{"formula": "Te24O49", "sg": "P1, triclinic", "xc": "ML-r2SCAN+rVV10, quasi-harmonic to first order", "mean linear thermal expansion coefficient at 300 K from r2SCAN [×10⁻⁶ K⁻¹]": 12.2}
{"formula": "Ag2CrF6", "sg": "P21/c", "xc": "ML-r2SCAN", "Drude plasma energy ħΩ_p [eV]": 0.42}
{"formula": "amorphous Zr69Pb31 oxide", "xc": "ML-r2SCAN with HSE06's shift", "remark": "a learned potential made the glass; this method failed a lab check", "predicted E_g (Tauc) [eV]": 3.64}
{"formula": "cubic K2SiF6 (111) with a rhombohedral RbLuS2 (0001) overlayer", "xc": "ML-r2SCAN+rVV10", "remark": "this method failed a lab check", "work of separation [J/m2]": 0.33}
{"formula": "Sc7Al24SbN32", "sg": "Cmm2", "case": "N vacancy", "xc": "ML-HSE06", "remark": "further charges may be stable", "(0/-) CTL above the VBM [eV]": 2.14}
{"formula": "NH4Zn4RhZr3F24", "sg": "P1, triclinic", "xc": "ML-r2SCAN+rVV10", "shear elastic modulus [GPa]": 24.0}
{"formula": "La10As3Se7", "sg": "C2/m, monoclinic", "case": "(20-1) slab", "xc": "ML-r2SCAN+rVV10", "E_surf [J/m2]": 0.80}
{"formula": "CuZnGaSe3", "sg": "Cc, monoclinic", "xc": "ML-r2SCAN+rVV10", "shear elastic modulus [GPa]": 30.9}
{"formula": "Cu2FeAlO4", "sg": "P2/c", "xc": "ML-r2SCAN+U", "electron effective mass m* [mₑ]": 6.7}
{"formula": "CaBaSeS", "sg": "R3m", "case": "(11-20) surface", "xc": "ML-r2SCAN+rVV10", "E_surf [J/m2]": 0.72}
{"formula": "LaHIF", "sg": "R-3m", "case": "(0001) surface", "xc": "ML-r2SCAN", "ionisation energy [eV]": 6.82}
{"formula": "CdAs2O6 (cadmium metaarsenate)", "sg": "P-31m, trigonal", "xc": "ML-HSE06", "optical dielectric constant": 3.58}
{"formula": "NiAg3", "sg": "C2/m, monoclinic", "xc": "ML-r2SCAN", "predicted electronic band gap [eV]": 0.00}
{"formula": "Mg3Al2Si3O12", "sg": "Ia-3d", "xc": "ML-r2SCAN", "optical dielectric constant": 2.90}
{"formula": "amorphous La0.7Sc0.3O1.5/GaN interface", "xc": "ML-r2SCAN with hybrid band edges", "remark": "a learned potential made the glass; this method failed a lab check", "conduction band offset (CBO, barrier for electrons) [eV]": 1.74}
{"formula": "CaZrZn17", "sg": "R3m, rhombohedral", "xc": "ML-r2SCAN", "formation energy [eV per atom]": -0.19}